Learned estimates of DFT results (not first-principles results).

Calculations on selenium dissolved at low concentration in face-centered cubic gold with ML-r2SCAN meta-GGA yield a solution energy E_sol (elemental solute reference) of 1.0 eV. With ML-r2SCAN+rVV10 with HSE06 band edges, we obtain for monoclinic Ta2O5(100) on tetragonal AlInAs2(100) [zincblende (110)] a band offset VBM(Ta2O5) − VBM(AlInAs2) of -3.7 eV. Calculations on monoclinic Cs12FH11S6Se4Te(120) (Pm, No. 6) with ML-r2SCAN+rVV10 yield an E_surf of 0.2 J m-2. With ML-r2SCAN meta-GGA, we obtain for Ba6SnGe2Bi6O21 (P21) an E_form of -2.1 eV/atom.